Estimated by a model fitted to DFT

When tetragonal yttrium tetraboride (100) with a cubic BaNbO3(100) overlayer is calculated with estimated r2SCAN+rVV10, the work of separation is 2.59 J/m².
We ran estimated r2SCAN+rVV10 on orthorhombic CaAg(111) with a rock-salt protactinium nitride (111) overlayer and found that its work of separation is 1.9 J/m².
When iridium(111) in contact with lead(II) oxide (001) (litharge structure) is calculated with estimated r2SCAN+rVV10 (remark: this method failed a lab check: a work of adhesion's change between two substrates), the work of separation is 1.17 J/m².
We ran estimated r2SCAN+rVV10 on 6H silicon carbide (0001)A with a rock-salt protactinium nitride (111) overlayer (remark: this method failed a lab check: work of separation) and found that its work of separation is 4.37 J/m².
We ran estimated r2SCAN+rVV10 on hexagonal niobium disilicide (10-10) with a cubic scandium trialuminide (110) overlayer and found that its work of separation is 2.65 J/m².
We ran estimated r2SCAN+rVV10 on monoclinic zirconia(11-1) with a cubic cadmium selenide (110) overlayer and found that its work of separation is 0.61 J/m².
We ran estimated r2SCAN+rVV10 on calcium(111) in contact with Ta-terminated tantalum nitride (0001) (ε-TaN structure) (remark: this method has passed no lab check, and failed one on pairs that react) and found that its work of separation is 3.02 J/m².
When rhombohedral SrNiF6(10-10) with a hexagonal aluminum nitride (10-10) overlayer is calculated with estimated r2SCAN+rVV10, the work of separation is 1.66 J/m².
When Fm-3m NdTe(100) on P63/mmc V2GaC(0001) is calculated with estimated r2SCAN+rVV10, the work of separation is 2.34 J/m².
We ran estimated r2SCAN+rVV10 on barium(110) in contact with ditungsten carbide (101) (ζ-Fe2N structure) (remark: this method has passed no lab check, and failed one on pairs that react) and found that its work of separation is 2.19 J/m².
When cubic cesium lead fluoride (110) with a cubic sodium bromide (110) overlayer is calculated with estimated r2SCAN+rVV10, the work of separation is 0.37 J/m².
When orthorhombic Zr2Se(100) with a tetragonal Hf5Te4(110) overlayer is calculated with estimated r2SCAN+rVV10, the work of separation is 1.24 J/m².
When Pm-3m BaSnO3(100) on I-42d MgGeP2(001) is calculated with estimated r2SCAN+rVV10, the work of separation is 1.77 J/m².
When tetragonal BaCu2O2(001) with a cubic gallium arsenide (100) overlayer is calculated with estimated r2SCAN+rVV10, the work of separation is 1.67 J/m².
We ran estimated r2SCAN+rVV10 on P21/m Pt6Si5(001) on R-3 Ba2BiSbO6(01-12) (remark: this method failed a lab check: work of separation) and found that its work of separation is 1.47 J/m².
We ran estimated r2SCAN+rVV10 on orthorhombic palladium monosilicide (011) with an orthorhombic chrome carbide (001) overlayer and found that its work of separation is 3.4 J/m².
When orthorhombic scandium digermanide (010) with a tetragonal Ti3Ge(110) overlayer is calculated with estimated r2SCAN+rVV10, the work of separation is 2.97 J/m².
When Imm2 Cu2SnTe3(101) on P-3m1 SnS2(0001) is calculated with estimated r2SCAN+rVV10 (remark: this method failed a lab check: work of separation), the work of separation is 0.37 J/m².
We ran estimated r2SCAN+rVV10 on P-3m1 PtTe2(0001) on P21/m TaSe3(001) and found that its work of separation is 0.37 J/m².
We ran estimated r2SCAN+rVV10 on hexagonal sodium antimonide (0001) with a hexagonal gallium(II) sulfide (0001) overlayer and found that its work of separation is 0.35 J/m².
We ran estimated r2SCAN+rVV10 on cubic titanium nickel tin (110) with a tetragonal niobium arsenide (001) overlayer (remark: this method failed a lab check: work of separation) and found that its work of separation is 3.64 J/m².
We ran estimated r2SCAN+rVV10 on A-type neodymium oxide (0001) with a cubic ruthenium monosilicide (100) overlayer and found that its work of separation is 1.51 J/m².
We ran estimated r2SCAN+rVV10 on Fm-3m Pd(111) on I4/mmm Ba4As2O(001) (remark: this method failed a lab check: work of separation) and found that its work of separation is 1.77 J/m².
When cubic rubidium calcium fluoride (110) with a cubic Co2MnSi(110) overlayer is calculated with estimated r2SCAN+rVV10 (remark: this method failed a lab check: work of separation), the work of separation is 0.61 J/m².
When defect chalcopyrite zinc aluminum selenide (001) with a monoclinic alumina(100) overlayer is calculated with estimated r2SCAN+rVV10, the work of separation is 0.47 J/m².
We ran estimated r2SCAN+rVV10 on P6/mmm La10Si8O3(10-10) on P-3m1 Zr5Te6(10-11) and found that its work of separation is 1.3 J/m².
When Pm-3m LuPd(110) on I4/mmm In(001) is calculated with estimated r2SCAN+rVV10, the work of separation is 1.98 J/m².
We ran estimated r2SCAN+rVV10 on c-BN(110) with a trigonal germanium dioxide (10-11) overlayer and found that its work of separation is 1.53 J/m².
We ran estimated r2SCAN+rVV10 on P4/mbm Mo3B2(201) on Pna21 BiInO3(010) (remark: this method failed a lab check: work of separation) and found that its work of separation is 2.47 J/m².
When tetragonal strontium disulfide (001) with an orthorhombic Na2PtO2(001) overlayer is calculated with estimated r2SCAN+rVV10, the work of separation is 0.44 J/m².
We ran estimated r2SCAN+rVV10 on emplectite BiCuS2(001) with a tetragonal BaZrN2(001) overlayer and found that its work of separation is 0.77 J/m².
When rock-salt PaAs(100) with a cubic SrMg(110) overlayer is calculated with estimated r2SCAN+rVV10, the work of separation is 1.24 J/m².